Machine-learning estimates, not calculations

FeCo(110) (Pm-3m) grown on Cu(100) (Fm-3m) | ML-predicted r2SCAN+rVV10 | work per unit area to separate the interface into two free surfaces: 3.51 J m-2
TmIn3(111) (Pm-3m) grown on Ta(100) (Im-3m) | ML-predicted r2SCAN+rVV10 | work per unit area to separate the interface into two free surfaces: 2.84 J m-2
I4/mcm Nb5Ge3(110) on I4/mmm Hf3Te2(001) | ML-predicted r2SCAN+rVV10 | work per unit area to separate the interface into two free surfaces: 1.23 J m-2
Cmcm YSi(010) on F-43m CdS(110) | ML-predicted r2SCAN+rVV10 (remark: this method failed a lab check: work of separation) | work per unit area to separate the interface into two free surfaces: 1.42 J m-2
SrAg5(0001) (P6/mmm) grown on CoSi2(111) (Fm-3m) | ML-predicted r2SCAN+rVV10 | work per unit area to separate the interface into two free surfaces: 2.17 J m-2
P6/mmm TiB2(0001) on Fm-3m CoSi2(110) | ML-predicted r2SCAN+rVV10 | work per unit area to separate the interface into two free surfaces: 5.15 J m-2
LaPb3(111) (Pm-3m) grown on Sr2PdO3(001) (Immm) | ML-predicted r2SCAN+rVV10 (remark: this method failed a lab check: work of separation) | work per unit area to separate the interface into two free surfaces: 0.81 J m-2
Ni3B(010) (Pnma) grown on WN(10-10) (P-6m2) | ML-predicted r2SCAN+rVV10 | work per unit area to separate the interface into two free surfaces: 2.93 J m-2
Cu2ZnSnS4(001) (I-4) grown on Bi2GeO5(100) (Cmc21) | ML-predicted r2SCAN+rVV10 | work per unit area to separate the interface into two free surfaces: 0.89 J m-2
Fd-3m LuIr2(100) on P63/mmc Hf(0001) | ML-predicted r2SCAN+rVV10 | work per unit area to separate the interface into two free surfaces: 4.76 J m-2
KErTe2(10-11) (R-3m) grown on SrMg2As2(10-11) (P-3m1) | ML-predicted r2SCAN+rVV10 | work per unit area to separate the interface into two free surfaces: 0.53 J m-2
Pnma NiSi(011) on P4/mbm Ta3B2(100) | ML-predicted r2SCAN+rVV10 | work per unit area to separate the interface into two free surfaces: 5.25 J m-2
ZrRh3(100) (Pm-3m) grown on Zr5Te4(110) (I4/m) | ML-predicted r2SCAN+rVV10 | work per unit area to separate the interface into two free surfaces: 2.62 J m-2
MoB2(01−12)/Be(0001) interface | ML-predicted r2SCAN+rVV10 (remark: this method has passed no lab check, and failed one on pairs that react) | reversible work per unit area to separate the interface into two free surfaces: 3.3 J m-2
TiAl(101) (P4/mmm) grown on TbMg(100) (Pm-3m) | ML-predicted r2SCAN+rVV10 | work per unit area to separate the interface into two free surfaces: 2.56 J m-2
C2/m Gd3BiO3(100) on P4/nmm BaHfN2(001) | ML-predicted r2SCAN+rVV10 | work per unit area to separate the interface into two free surfaces: 0.97 J m-2
TiH2(101) (I4/mmm) grown on InSe(0001) (P-6m2) | ML-predicted r2SCAN+rVV10 (remark: this method failed a lab check: work of separation) | work per unit area to separate the interface into two free surfaces: 0.28 J m-2
TmAu(100) (Pm-3m) grown on Hf2S(0001) (P63/mmc) | ML-predicted r2SCAN+rVV10 | work per unit area to separate the interface into two free surfaces: 3.54 J m-2
Cr2AlC(0001) (P63/mmc) grown on Sr(10-10) (P63/mmc) | ML-predicted r2SCAN+rVV10 | work per unit area to separate the interface into two free surfaces: 2.19 J m-2
Ru(10-10) (P63/mmc) grown on PrBr3(10-11) (P63/m) | ML-predicted r2SCAN+rVV10 (remark: this method failed a lab check: work of separation) | work per unit area to separate the interface into two free surfaces: 0.94 J m-2
I4/mcm Co2B(101) on Pnma CaTiO3(001) | ML-predicted r2SCAN+rVV10 (remark: this method failed a lab check: work of separation) | work per unit area to separate the interface into two free surfaces: 1.21 J m-2
Ir2Si(100) (Pnma) grown on NdScO3(101) (Pnma) | ML-predicted r2SCAN+rVV10 (remark: this method failed a lab check: work of separation) | work per unit area to separate the interface into two free surfaces: 2.26 J m-2
SrS(100) (Fm-3m) grown on CdZnTe2(100) (P-4m2) [zincblende (110)] | ML-predicted r2SCAN+rVV10 | work per unit area to separate the interface into two free surfaces: 0.49 J m-2
MoB(001) (I41/amd) grown on MgO2H2(0001) (P-3m1) | ML-predicted r2SCAN+rVV10 (remark: this method failed a lab check: work of separation) | work per unit area to separate the interface into two free surfaces: 0.41 J m-2